{"formula": "IrPS", "sg": "P2_13, #198", "case": "substitutional N impurity at the S site, growth conditions most conducive to defect formation", "xc": "ML-r²SCAN with HSE06 band edges", "remark": "further charges may be stable", "formation energy with the Fermi level at midgap [eV]": 2.26}
{"formula": "HgPbAg2TeSe3", "sg": "Pmmm, #47", "xc": "ML-r²SCAN+rVV10", "formation energy [eV atom⁻¹]": -0.15}
{"formula": "SiYTaOxNy glass (Si:Y:Ta = 68:19:13, O:N = 61:39)", "xc": "ML-HSE06", "remark": "a learned potential made the glass", "predicted E_gap (incl. tail states) [eV]": 3.76}
{"formula": "TiO2-ended cubic perovskite-type BaTiO3(001)–La(111) interface", "xc": "ML-r²SCAN+rVV10", "remark": "this method failed a lab check", "separation work [J/m2]": 2.80}
{"formula": "Ir3B", "sg": "R-3c, #167", "xc": "ML-r²SCAN", "formation energy [eV atom⁻¹]": 0.07}
{"formula": "SnNiZr", "sg": "F-43m, #216", "case": "substitutional In impurity at the Sn site", "xc": "ML-HSE06", "remark": "further charges may be stable", "E(0/-) - E_VBM [eV]": 0.03}
{"formula": "C4H3O2N2I", "sg": "P2_1, #4", "xc": "ML-HSE06", "predicted band-gap energy [eV]": 3.68}
{"formula": "double-layer CuTe2Br", "xc": "ML-r²SCAN+rVV10", "remark": "this method failed a lab check", "work of adhesion (Wad) [J/m2]": 0.314}
{"formula": "Rh2V(102) surface", "sg": "F222, #22", "xc": "ML-r²SCAN", "surface energy σ [J/m2]": 2.47}
{"formula": "wolframite-type InTaO4(−111)–Sc(0001) interface", "xc": "ML-r²SCAN+rVV10 with HSE06 band edges", "Ec − EF at the interface [eV]": 1.10}
{"formula": "SnSc2CaS6", "sg": "R3, #146", "xc": "ML-r²SCAN", "shear modulus G [GPa]": 30.8}
{"formula": "Ni2La3B2N3", "sg": "I4/mmm, #139", "xc": "ML-r²SCAN", "average linear thermal expansion coefficient at 300 K [10⁻⁶/K]": 9.7}
{"formula": "Re(0001) on Mg-ended KMgF3(001) (cubic perovskite structure)", "xc": "ML-r²SCAN+rVV10", "remark": "this method failed a lab check", "separation work [J/m2]": 0.55}
{"formula": "MoSc3Y3S12(0001) surface", "sg": "R-3, #148", "xc": "ML-r²SCAN", "VBM depth below vacuum [eV]": 6.59}
{"formula": "Al0.875Ga0.125As0.3125Sb0.6875/CdS on Ge(110)", "xc": "ML-HSE06 + SOC", "remark": "this method failed a lab check", "valence-band edge of the first layer above that of the second layer [eV]": 1.90}
{"formula": "1L-MoTe2/Ti2CCl2", "xc": "ML-r²SCAN+rVV10", "unrelaxed interfacial cleavage energy [J/m2]": 0.27}
{"formula": "ordered Sn0.25Si0.75O2", "sg": "Immm, #71", "case": "missing O atom, growth conditions most conducive to defect formation", "xc": "ML-r²SCAN with HSE06 band edges", "remark": "further charges may be stable", "formation energy with the Fermi level at midgap [eV]": 1.58}
{"formula": "ScLiB2O5", "sg": "C2/c, #15", "xc": "ML-r²SCAN", "effective mass (holes) [m₀]": 3.3}
{"formula": "P-62m SrP(10-10) on Cmcm ZrSi(001)", "xc": "ML-r²SCAN+rVV10", "remark": "this method failed a lab check", "ideal work of separation (W_sep) [J/m2]": 1.76}
{"formula": "In12Cd3As8P4S3(021) surface", "sg": "C2, #5", "case": "from the bulk band edges", "xc": "ML-HSE06", "VBM depth below vacuum [eV]": 5.40}
{"formula": "GaSiOxNy glass (Ga:Si = 69:31, O:N = 63:37)", "xc": "ML-r²SCAN", "remark": "a learned potential made the glass", "εs": 10.3}
{"formula": "In3Y2SiTe", "sg": "C2/m, #12", "case": "Si vacancy hopping, path: the easiest", "xc": "ML-r²SCAN on a learned potential's paths", "activation barrier for hopping [eV]": 1.49}
{"formula": "Pt2Ta3(001) surface", "sg": "I4/mmm, #139", "xc": "ML-r²SCAN", "WF [eV]": 4.94}
{"formula": "Au2SrO4", "sg": "I4_1/a, #88", "case": "substitutional Ca impurity at the O site", "xc": "ML-r²SCAN with HSE06 band edges", "remark": "further charges may be stable", "E(0/-) - E_VBM [eV]": 2.28}